Machine-learning estimates for materials that may not exist

ML-r2SCAN+U run on hexagonal Cr1 O2 Rb1 (space group P6_3/mmc, #194) finished: largest atomic moment = 2.6 μB
ML-r2SCAN meta-GGA run on trigonal Cu1 Ni1 Te2 (space group P3m1, #156) finished: magnetisation = 0.02 T
ML-r2SCAN meta-GGA run on monoclinic Ag1 Au1 Ga3 (space group C2/m, #12) finished: widest phonon gap = 2 cm-1
ML-r2SCAN meta-GGA run on amorphous Al-P-B (8 at.% P and 8 at.% B, balance Al) (remark: a learned potential made the glass) finished: mean bond length = 2.70 Å
ML-r2SCAN+U run on Y3Cu2Sb3O14 (space group R-3m) finished: estimated least direct gap slope with log volume = 0.0 eV
ML-r2SCAN meta-GGA run on Ti4Pd3 (space group C2/m) finished: lowest plasmon = 11 eV
ML-r2SCAN meta-GGA run on SrScCuS3 (space group Pnma) finished: hole density of states mass = 1.6 m_e
ML-r2SCAN+rVV10 run on Sr5SeO4 (space group C2/m), (31-2) surface finished: estimated gap at face = 2.4 eV